Predictions of a model fitted to DFT for real and hypothetical materials:

Crystal; Space group; Theory; Largest intraband plasma frequency [eV]
Fe3IrP4U2; P-4m2; ML-DFT-r2SCAN; 2.25
C2GeMo4P; P-6m2; ML-DFT-r2SCAN; 5.29
Hf4N3; R3m; ML-DFT-r2SCAN; 2.78
Sn2Te4Zr; P-3m1; ML-r2SCAN+rVV10; 1.44